ML estimates (not calculations)

Compound  Space group  Case  Theory  Remark  Charge-state transition level (0/-1) referenced to the VBM [eV]
Fe8SiO14  P-4  Mg(Fe) center  ML-PBE0  further charges may be stable  1.03
Ac2SiO5  Pmm2  O(Ac) center  ML-hybrid DFT (HSE06)  further charges may be stable  1.67
Ag3HfF7  Cm  Ni(F) center  ML-hybrid DFT (HSE06)  further charges may be stable  2.70
chalcopyrite MgSnSb2  -  Si(Sb) center  ML-hybrid DFT (HSE06)  further charges may be stable  0.08
CuHgTeBr  Pmma  Br(i) center  ML-r²SCAN+rVV10 with HSE06 band edges  further charges may be stable  0.67
InGaO3  R-3  Mg(Ga) center  ML-r²SCAN with HSE06 band edges  further charges may be stable  0.96
Hf3N4  P31c  V(N) center  ML-hybrid DFT (HSE06)  further charges may be stable  2.50
Zn2TeS  R3m  N on S's site  ML-r²SCAN+rVV10 with HSE06 band edges  further charges may be stable  0.04
Ba6ZrO8  Fm-3m  Nb on Zr's site  ML-r²SCAN with HSE06 band edges  further charges may be stable  4.21
CaLaO2Cl  Cmcm  N(O) center  ML-hybrid DFT (HSE06)  further charges may be stable  2.28
Ca3MgO4  Cmmm  Se on Mg's site  ML-r²SCAN with HSE06 band edges  further charges may be stable  3.63
Ba2Zn3Se5  Cmcm  V(Ba) center  ML-DD-RSH-CAM  further charges may be stable  0.57